Surrogate-model predictions

HfSi (210) (Pnma)/Zr<sub>3</sub>GeO<sub>8</sub> (001) (I-42m) interface; ML-estimated r2SCAN+rVV10 (remark: this method failed a lab check: work of separation); separation work 2 J/m²
YP (100) (Fm-3m)/NbAs (103) (I4<sub>1</sub>md) interface; ML-estimated r2SCAN+rVV10; separation work 1 J/m²
Sc (0001)/KCl (001) (rock salt structure); ML-estimated r2SCAN+rVV10 (remark: this method failed a lab check: a work of adhesion's change between two substrates); ideal work of separation (W<sub>sep</sub>) 0.5 J/m²
CsH (100) (Fm-3m)/CdZnTe<sub>2</sub> (001) (P-4m2) [zincblende (100)] interface; ML-estimated r2SCAN+rVV10; separation work 0.8 J/m²
FeRh (100) (Pm-3m)/HgCdO<sub>2</sub> (100) (C2/m) interface; ML-estimated r2SCAN+rVV10 (remark: this method failed a lab check: work of separation); separation work 3.3 J/m²
Ru (10-11) (P6<sub>3</sub>/mmc)/CoF<sub>2</sub> (101) (P4<sub>2</sub>/mnm) interface; ML-estimated r2SCAN+rVV10 (remark: this method failed a lab check: work of separation); separation work 1.3 J/m²
PtAl (111) (P2<sub>1</sub>3)/ZrPtGe (001) (Pnma) interface; ML-estimated r2SCAN+rVV10; separation work 3.8 J/m²
TiAl (001) (P4/mmm)/Ti<sub>2</sub>N (111) (P4<sub>2</sub>/mnm) interface; ML-estimated r2SCAN+rVV10; separation work 4.8 J/m²
Cu<sub>3</sub>Ge (001) (Pmmn)/RbI (100) (Fm-3m) interface; ML-estimated r2SCAN+rVV10 (remark: this method failed a lab check: work of separation); separation work 0.4 J/m²
Nb<sub>2</sub>C (100) (Pnma)/BaGeF<sub>6</sub> (11-20) (R-3m) interface; ML-estimated r2SCAN+rVV10 (remark: this method failed a lab check: work of separation); separation work 1.3 J/m²
TaS<sub>3</sub> (10-2) (P2<sub>1</sub>/m)/TiSe (10-10) (P6<sub>3</sub>/mmc) interface; ML-estimated r2SCAN+rVV10; separation work 0.9 J/m²
Pm-3m Ba3SnO(100) on P-43m Cu3NbSe4(110); ML-estimated r2SCAN+rVV10 (remark: this method failed a lab check: work of separation); separation work 1.5 J/m²
PbTe (111) (Fm-3m)/BaTe<sub>3</sub> (101) (P-42<sub>1</sub>m) interface; ML-estimated r2SCAN+rVV10; separation work 0.4 J/m²
ZrNi<sub>3</sub> (0001) (P6<sub>3</sub>/mmc)/Na<sub>2</sub>S (110) (Fm-3m) interface; ML-estimated r2SCAN+rVV10 (remark: this method failed a lab check: work of separation); separation work 1.3 J/m²
PtCoO<sub>2</sub> (0001) (R-3m)/Na<sub>2</sub>S (111) (Fm-3m) interface; ML-estimated r2SCAN+rVV10 (remark: this method failed a lab check: work of separation); separation work 1.2 J/m²
MgPd (110) (Pm-3m)/Mg (0001) (P6<sub>3</sub>/mmc) interface; ML-estimated r2SCAN+rVV10; separation work 1.9 J/m²
Hf<sub>2</sub>Si (001) (I4/mcm)/SrPd<sub>5</sub> (0001) (P6/mmm) interface; ML-estimated r2SCAN+rVV10; separation work 5 J/m²
Ca (111)/Mg-terminated KMgF<sub>3</sub> (001) (cubic perovskite structure); ML-estimated r2SCAN+rVV10 (remark: this method failed a lab check: a work of adhesion's change between two substrates); ideal work of separation (W<sub>sep</sub>) 0.4 J/m²
Ti (10-11) (P6<sub>3</sub>/mmc)/BiInO<sub>3</sub> (100) (Pna2<sub>1</sub>) interface; ML-estimated r2SCAN+rVV10 (remark: this method failed a lab check: work of separation); separation work 5.1 J/m²
Pnma TiSi(001) on P6/mmm YGa2(11-20); ML-estimated r2SCAN+rVV10; separation work 2.2 J/m²
MoO<sub>2</sub> (100) (P2<sub>1</sub>/c)/NbGa<sub>3</sub> (101) (I4/mmm) interface; ML-estimated r2SCAN+rVV10; separation work 1.9 J/m²
MgGeAs<sub>2</sub> (100) (I-42d)/K<sub>3</sub>Bi (0001) (P6<sub>3</sub>/mmc) interface; ML-estimated r2SCAN+rVV10; separation work 1 J/m²
MoSi<sub>2</sub> (101) (I4/mmm)/PbTe (110) (Fm-3m) interface; ML-estimated r2SCAN+rVV10 (remark: this method failed a lab check: work of separation); separation work 1 J/m²
V<sub>3</sub>Sb (100) (Pm-3n)/Mg (10-11) (P6<sub>3</sub>/mmc) interface; ML-estimated r2SCAN+rVV10; separation work 2 J/m²